compound & functional & remark & electron barrier [eV] \\
\hline
NiSi(011)/CaMg2As2(0001) Schottky contact, lattice match 3 & ML-r2SCAN+rVV10 with HSE06 band edges & this method failed a lab check & 0.88 \\